Surrogate-model predictions

| Crystal | Space group | Case | Functional | Remark | Result |
|---|---|---|---|---|---|
| θ-aluminium oxide | #12 | migration of the cobalt interstitial, charge state +2 | ML-estimated DFT-r2SCAN | - | migration barrier 0.46 eV |
| sinoite (disilicon dinitride oxide) | - | yttrium–vacancy complex (Y_Si–Va_O) | ML-DFT-HSE06 | shallow levels aren't counted | double acceptor level (-1/-2) above Ev 6.41 eV |